Surrogate-model predictions for real and hypothetical materials:

Calculations on rhombohedral LaTi3N4 (space group R-3m) with ML-r²SCAN, quasi-harmonic to first order yield a mean linear thermal expansion coefficient at 300 K from r2SCAN of 9.0 ×10⁻⁶ K⁻¹. Calculations on a-Si-Al-W-O-N (cation ratio Si:Al:W = 74:15:11, N/(N+O) = 0.09) with ML-r²SCAN+rVV10 (remark: a learned potential made the glass) yield a density of 2.95 g/cc. With ML-r²SCAN, quasi-harmonic to first order, we obtain for monoclinic ZnNb7As12 (space group Pm) a mean linear thermal expansion coefficient at 300 K from r2SCAN of 9.0 ×10⁻⁶ K⁻¹. Calculations on a-Hf–N–H (64 at.% Hf, 5 at.% N and 31 at.% H, density 2.044 g/cm³) with ML-r²SCAN (remark: a learned potential made the glass) yield an ε_s of 16.1. Calculations on rhombohedral Nb4Mn4Ga9Os3Si4 (space group R3) with ML-r²SCAN+rVV10 yield an estimated energy band gap of 0.00 eV. With ML-r²SCAN+U, we obtain for cubic Sr2CoTaO6 (space group Fm-3m) (at T = 300 K) an isotope-pure lattice thermal conductivity (LTC) of 9.0 W/mK. Calculations on SrSiAs2 (space group C2/c) with ML-r²SCAN+rVV10 yield a rigidity modulus of 27.5 GPa. Calculations on InP/In0.375Ga0.625As on GaAs(001) with ML-HSE06 with spin–orbit coupling (remark: this method failed a lab check) yield a conduction band discontinuity ΔE_c (positive if higher in In0.375Ga0.625As) of -0.18 eV. With ML-r²SCAN on a learned potential's paths, we obtain for N migration by the vacancy mechanism in AlZr3N4 (space group Pm-3m) (path: the easiest) a migration barrier E_m of 2.20 eV. Calculations on a (112) slab of tetragonal calcium digermanide (CaGe2) (space group I4_1/amd) with ML-r²SCAN yield a γ_surf of 0.51 J m-2. With ML-r²SCAN, we obtain for cubic K4GdNp3O12 (space group Im-3m) an effective mass of electrons of 3.7 mₑ. With ML-r²SCAN, we obtain for K on GaN(000-1) an interfacial energy σ of 1.70 J m-2.